Estimated by a model fitted to DFT

When a B_Si substitution next to interstitial iron in beta-Si3N4 is calculated with ML-predicted HSE06 (remark: shallow levels aren't counted), the +2/+1 level, VBM-referenced is 0.67 eV.

We ran ML-HSE06 on Al on Si's site next to Au on C's site in 4H-SiC (P63mc) (remark: shallow levels aren't counted) and found that its ε(-1/-2) above the valence band maximum is 2.15 eV.